Learned estimates of DFT results for known or invented materials (not simulated directly):

ML-DFT-r2SCAN gives PdBaF6 (P-31c) a minimum lattice thermal conductivity of 0.667 W/(m K).
ML-DFT-r2SCAN predicts that NaBa3Si23 silicon clathrate (remark: probably metallic, and in good metals electrons carry most of the heat) has a minimum lattice thermal conductivity of 1.11 W/(m K).
ML-DFT-r2SCAN predicts that Co6Si13Mo6P13 (No. 148) (remark: probably metallic, and in good metals electrons carry most of the heat) has a minimum lattice thermal conductivity of 1.72 W/(m K).
ML-r2SCAN+rVV10 gives O8H16CuMn8Pt (No. 2) a minimum lattice thermal conductivity of 1.19 W/(m K).
ML-DFT-r2SCAN gives La5Rh2 (C2/c) (remark: probably metallic, and in good metals electrons carry most of the heat) a minimum lattice thermal conductivity of 0.323 W/(m K).
ML-r2SCAN+rVV10 gives Be8Ge4Te3Se7O2 (P3) a minimum lattice thermal conductivity of 0.772 W/(m K).
ML-DFT-r2SCAN gives BiAlWSe6 (bismuth aluminum tungsten selenide) (No. 163) a minimum lattice thermal conductivity of 0.432 W/(m K).
ML-DFT-r2SCAN gives the Ce-Ag-Sn compound CeAgSn (No. 194) (remark: probably metallic, and in good metals electrons carry most of the heat) a minimum lattice thermal conductivity of 0.523 W/(m K).